Estimates from a network trained on simulations for real and hypothetical materials:

FeC6N2H6Se2Cl2 (space group #15) by ML-r²SCAN+rVV10 => bulk modulus 18.2 GPa
NaGaNbN3 (space group P21), (111) surface by ML-r2SCAN => ionization energy 4.48 eV
SnMn5O8 (space group #5) by ML-r²SCAN+U => electron effective mass 0.50 electron masses
K3SbC3O6F6 (space group #5) by ML-r2SCAN => electronic permittivity 2.15
amorphous SiO2/HfO2 with an oxide layer of 50% La and 50% Na by ML-r2SCAN (remark: a learned potential made the glass; this method failed a lab check; the HfO2 is largely crystalline) => threshold shift -1.200 V
cubic CdTe(110) with a cubic Nb3Al2C(100) overlayer by ML-r²SCAN+rVV10 (remark: this method failed a lab check) => work of separation 1.55 J/m²
orthorhombic ThSe2(100)/cubic CaTe(100) stack by ML-r²SCAN+rVV10 with HSE06 band edges => valence offset (film less substrate) -0.85 eV
BaPr2Nb2N6 (space group I4/mmm), (105) surface by ML-r2SCAN => surface energy 1.14 J/m²
FeBeSiO4 (space group #146) by ML-HSE06 => predicted band gap 3.69 eV
MgCoP (space group Pnma) by ML-r2SCAN => predicted band gap 0.00 eV
Cs4TeS5 (space group #11), (100) face, from the bulk band edges by ML-r2SCAN => ionization energy 3.77 eV
As2Se3 (space group #2), Cl substituting for Se (Cl(Se)) by ML-HSE06 (remark: further charges may be stable) => transition level above valence band (+1/0) 0.91 eV
AgCu2BS4 (space group #82) by ML-r2SCAN => plasma frequency 2.66 eV
InAlSb2 (space group I-42d), Mg on In's site by ML-r²SCAN+rVV10 with HSE06 band edges (remark: further charges may be stable) => transition level above valence band (0/-1) 0.02 eV
monolayer PdS2 on Zn(10-10) by ML-r²SCAN+rVV10 with HSE06 band edges (remark: this method failed a lab check) => electron barrier 0.53 eV
Mo with Ca in solid solution (800 K) by ML-r2SCAN => free energy of segregation to grain boundaries -1.44 eV
SrCa2O3 (space group #71), Ca-on-Sr antisite defect (Ca(Sr)), in the growth that favours it most by ML-r²SCAN with HSE06 band edges (remark: further charges may be stable) => formation energy with Fermi level in mid gap -0.05 eV
amorphous Si42Ba33Bi25 oxide by ML-r²SCAN+rVV10 (remark: a learned potential made the glass) => formation energy -2.72 eV/atom
non-crystalline MgO/Al2O3/La2O3-doped SiO2 (12.1 mol% MgO, 5.5 mol% Al2O3 and 4.4 mol% La2O3) by ML-r2SCAN (remark: a learned potential made the glass) => formation energy -3.01 eV/atom
K(110)/orthorhombic perovskite-structured YAlO3(001) by ML-r²SCAN+rVV10 with HSE06 band edges => electron barrier 2.45 eV
PbPr2S4 (space group I-42d), (110) surface by ML-r²SCAN+rVV10 => surface energy 0.79 J/m²
CuBa2Te3O12 (space group #166), (10-11) face by ML-r²SCAN+U => ionization energy 5.35 eV
Mn3Sn3Te2O16 (space group Cm), at 300 K by ML-r²SCAN+U => isotopically pure lattice thermal conductivity 7.2 W/(m K)
BaS2 (space group #15), (10-1) face by ML-r²SCAN+rVV10 => ionization energy 4.85 eV
In0.6875Al0.3125P/Hg0.25Mg0.75Se on InP(110) by ML-HSE06 + SOC (remark: this method failed a lab check) => hole barrier from the first layer into the second 0.64 eV
Fe2Ga5 (space group P63/mmc) by ML-r2SCAN => shear modulus 57 GPa
Ir2Fe3 (space group #139) by ML-r²SCAN, quasi-harmonic to first order => mean linear thermal expansion at 300 K by r2SCAN 8.7 10⁻⁶/K
KTa0.5Nb0.5O3/SrHfO3 on BaTiO3(001) by an ML model of a dielectric-dependent hybrid + SOC (remark: this method failed a lab check) => hole barrier from the first layer into the second 0.35 eV
Pb4Ti4O11 (space group P1) by ML-r2SCAN => formation energy -2.45 eV per atom
BiLi2Te3 (space group #2), at 300 K by ML-r²SCAN+rVV10 => isotopically pure lattice thermal conductivity 0.64 W/(m K)
In2Ba7Se6F8 (space group #12) by ML-r2SCAN (remark: without LO-TO splitting) => highest zone-center phonon 314 cm⁻¹
non-crystalline Si0.62B0.2Zr0.18O0.82N0.72 by ML-r²SCAN+rVV10 (remark: a learned potential made the glass) => Young's modulus 125 GPa